Machine-learning estimates, not calculations

{"formula": "zinc-blende GaAs", "case": "B_Ga-Mo_Ga pair", "xc": "estimated HSE06", "remark": "shallow levels aren't counted", "0/-1 charge-state transition energy above the VBM [eV]": 1.19}
{"formula": "c-In2O3", "case": "empty O lattice site next to Li at a site normally held by In", "xc": "estimated HSE06", "remark": "shallow levels aren't counted", "+1/0 level, VBM-referenced [eV]": 0.68}
{"formula": "monoclinic HfO2", "case": "substitutional Li on the Hf sublattice next to an extra, interstitial N atom", "xc": "ML-HSE06", "remark": "shallow levels aren't counted", "location of ε(+2/0) above the valence band edge [eV]": 1.16}
{"formula": "zinc-blende ZnTe", "case": "Mg on Zn's site next to Ni on Zn's site", "xc": "estimated HSE06", "remark": "shallow levels aren't counted", "(-1/-2) level measured from the valence band maximum [eV]": 1.81}
{"formula": "4H-SiC", "case": "F at an interstitial site and Mg at a site normally held by Si on neighbouring sites", "xc": "ML-estimated HSE06", "remark": "shallow levels aren't counted", "+1/0 level, VBM-referenced [eV]": 0.52}
{"formula": "alpha-quartz SiO2", "sg": "P3221", "case": "Y_Si-Na_i pair", "xc": "surrogate HSE06", "remark": "shallow levels aren't counted", "E(+2/+1) − E_VBM [eV]": 0.18}
{"formula": "HfZrO4", "sg": "Pc", "case": "Sr_Hf-Zn_Zr complex, an ordered alloy", "xc": "surrogate HSE06", "remark": "shallow levels aren't counted", "-1/-2 charge-state transition energy above the VBM [eV]": 1.31}
{"formula": "cubic diamond (C)", "case": "extra F atom between lattice sites immediately neighbouring the Co_i defect", "xc": "ML-predicted HSE06", "remark": "shallow levels aren't counted", "(0/-1) level measured from the valence band maximum [eV]": 4.88}
{"formula": "tetragonal SrTiO3", "case": "Hf at a Sr site paired with In at a Sr site", "xc": "ML-HSE06", "remark": "shallow levels aren't counted", "ε(+3/+1) − E_V [eV]": 3.28}
{"formula": "zinc-blende AlAs", "sg": "F-43m", "case": "P_Al substitutional defect and an interstitial Al atom side by side", "xc": "ML-predicted HSE06", "remark": "shallow levels aren't counted", "0/-1 ionization level above the VBM [eV]": 2.08}
{"formula": "crystalline InGaZnO4, with Ga and Zn ordered in rows", "case": "Sr on the In sublattice in the first coordination shell of the Ga-on-Zn substitution", "xc": "ML-estimated HSE06", "remark": "shallow levels aren't counted", "+1/0 charge-state transition energy above the VBM [eV]": 0.18}
{"formula": "wurtzite GaN", "case": "H at an interstitial site as a nearest neighbour of the Ga_i defect", "xc": "ML-HSE06", "remark": "shallow levels aren't counted", "position of the +4/+2 level above the VBM [eV]": 0.91}